Properties predicted by machine learning for known or invented materials (not calculations).

When I4/m Ti₅Se₄(110)/P2₁/c ZrO₂(111) is calculated with ML-r2SCAN+rVV10 (remark: this method failed a lab check), the work of separation is 0.97 J/m².
When P21/m Y2S3(10-1) on P63mc ZnO(11-20) is calculated with ML-r2SCAN+rVV10 (remark: this method failed a lab check), the work of separation is 1.13 J/m².
When Fm-3m Na2Te(110) on Cmcm Ca3VN3(100) is calculated with ML-r2SCAN+rVV10 (remark: this method failed a lab check), the work of separation is 0.68 J/m².
When P6₃/mmc Zr(101̄1)/Cmce Ba₂PdF₆(100) is calculated with ML-r2SCAN+rVV10 (remark: this method failed a lab check), the work of separation is 3.04 J/m².
We ran ML-r2SCAN+rVV10 on P4/mmm CoPt(001)/C2/c V₂Se₉(110) (remark: this method failed a lab check) and found that its work of separation is 2.50 J/m².
When R-3m CuInO2(01-12) on P6222 NbSi2(10-10) is calculated with ML-r2SCAN+rVV10 (remark: this method failed a lab check), the work of separation is 2.16 J/m².
When Fm3̄m Au(111)/Pm3̄m NdHg(110), coincidence cell 2 is calculated with ML-r2SCAN+rVV10 (remark: this method failed a lab check), the work of separation is 2.56 J/m².
We ran ML-r2SCAN+rVV10 on P63/mmc C(0001) on Pnnm Zr2Se(010) (remark: this method failed a lab check) and found that its work of separation is 0.99 J/m².
When R3̄m YOF(0001)/Pnma SnSe(100) is calculated with ML-r2SCAN+rVV10 (remark: this method failed a lab check), the work of separation is 0.27 J/m².
We ran ML-r2SCAN+rVV10 on Pm-3m CsBr(110) on F-43m BN(111)B, fit 3 (remark: this method failed a lab check) and found that its work of separation is 0.47 J/m².
When P3̄m1 CaMg₂Sb₂(0001)/R3̄m AgInO₂(011̄2) is calculated with ML-r2SCAN+rVV10 (remark: this method failed a lab check), the work of separation is 1.24 J/m².
We ran ML-r2SCAN+rVV10 on Pm3̄m TiIr₃(111)/Fm3̄m PaAs(100) (remark: this method failed a lab check) and found that its work of separation is 3.61 J/m².